Estimated by a model fitted to DFT

ML-estimated r2SCAN gives Mn migration by the vacancy mechanism in Al2O3 (space group C2/m) (θ-phase, on Al's site, paired with a vacancy of Al, charge -2) a migration barrier of 2.88 eV.
estimated HSE06 predicts that a nearest-neighbor F_{C}–Cl_{i} pair in 4H-SiC (remark: shallow levels aren't counted) has a charge-state transition level (0/-) referenced to the VBM of 2.97 eV.
ML-HSE06 predicts that a nearest-neighbor Ba_{Si}–Cd_{Si} pair in β-Si3N4 (space group #176) (remark: shallow levels aren't counted) has a charge-state transition level (0/-) referenced to the VBM of 1.42 eV.
surrogate r2SCAN gives Zn migration by the interstitial mechanism in ZrO2 (space group P21/c) (monoclinic, charge 0) a migration barrier of 2.1 eV.
ML-HSE06 predicts that a nearest-neighbor Sr_{C}–Cu_{i} pair in cubic C (space group #227) has a complex binding energy for Sr_{C}⁺ + Cu_{i}⁺ → (Sr_{C}-Cu_{i})²⁺ (isolated defects minus complex) of 1.27 eV.
ML-predicted HSE06 predicts that a nearest-neighbor Hf_{Y}–Na_{Y} pair in cubic Y2O3 (space group #206) (remark: shallow levels aren't counted) has a charge-state transition level (+/0) referenced to the VBM of 0.74 eV.
ML-predicted HSE06 predicts that Li on Ga's site next to Si on As's site in zinc-blende GaAs (space group F-43m) has a complex binding energy for Li_{Ga}²⁻ + Si_{As}⁻ → (Li_{Ga}-Si_{As})³⁻ (isolated defects minus complex) of -1.1 eV.
ML-HSE06 predicts that a nearest-neighbor V_{Zn}–N_{i} pair in ZnO (remark: shallow levels aren't counted) has a charge-state transition level (0/-) referenced to the VBM of 1.65 eV.
ML-predicted HSE06 gives a nearest-neighbor In_{Hf}–N_{i} pair in monoclinic HfO2 (space group #14) (remark: shallow levels aren't counted) a charge-state transition level (3+/2+) referenced to the VBM of 0.12 eV.
ML-HSE06 gives a nearest-neighbor Na_{Ga}–Zn_{Ga} pair in GaSb a complex binding energy for Na_{Ga}⁰ + Zn_{Ga}⁻ + h⁺ → (Na_{Ga}-Zn_{Ga})⁰ (isolated defects minus complex) of 0.21 eV.
estimated HSE06 gives migration of the silicon interstitial in zinc-blende ZnS (space group #216) (charge state +2) a migration barrier of 0.95 eV.
ML-estimated HSE06 predicts that a nearest-neighbor Cl_{i}–Cl_{i} pair in c-In2O3 has a complex binding energy for neutral pair from neutral constituents (isolated defects minus complex) of -0.03 eV.
surrogate HSE06 predicts that a nearest-neighbor S_{Ge}–Na_{i} pair in Ge (remark: shallow levels aren't counted) has a charge-state transition level (+/-) referenced to the VBM of 0.72 eV.
ML-predicted HSE06 gives a nearest-neighbor Al_{Cu}–Fe_{Cu} pair in cuprite Cu2O (remark: shallow levels aren't counted) a charge-state transition level (+/0) referenced to the VBM of 1.52 eV.
surrogate HSE06 predicts that a nearest-neighbor Au_{Si}–Co_{i} pair in Si has a complex binding energy for EF = Ev + Eg/2 (isolated defects minus complex) of 0.93 eV.
ML-r2SCAN predicts that migration of the carbon interstitial in InP (charge state -2) has a migration barrier of 1.24 eV.
surrogate HSE06 predicts that a nearest-neighbor C_{N}–Te_{N} pair in AlN has a complex binding energy for C_{N}⁰ + Te_{N}⁺ → (C_{N}-Te_{N})⁺ (isolated defects minus complex) of 0.8 eV.
surrogate HSE06 gives a nearest-neighbor C_{O}–Ga_{Si} pair in sinoite (Si2N2O) (remark: shallow levels aren't counted) a charge-state transition level (2+/+) referenced to the VBM of 0.85 eV.
ML-predicted HSE06 gives a nearest-neighbor Ba_{Mg}–Cd_{Mg} pair in MgO a complex binding energy for n-type limit, EF = Ec (isolated defects minus complex) of 0.11 eV.
ML-predicted HSE06 predicts that a nearest-neighbor Fe_{Si}–H_{i} pair in tetragonal HfSiO4 (space group #141) (remark: shallow levels aren't counted) has a charge-state transition level (3+/2+) referenced to the VBM of 0.02 eV.
ML-HSE06 gives a nearest-neighbor Li_{Ga}–Sb_{Ga} pair in monoclinic Ga2O3 a complex binding energy for EF = Ev + Eg/2 (isolated defects minus complex) of 1.87 eV.
estimated HSE06 predicts that migration of the calcium interstitial in ordered ferroelectric Hf0.5Zr0.5O2 (space group #7) (charge state +2) has a migration barrier of 2.1 eV.
estimated HSE06 gives a nearest-neighbor O_{F}–Ti_{Ca} pair in fluorite CaF2 (remark: shallow levels aren't counted) a charge-state transition level (2+/+) under the CBM of 7.22 eV.
surrogate r2SCAN gives migration of the molybdenum interstitial in GaP (charge state +1) a migration barrier of 1.06 eV.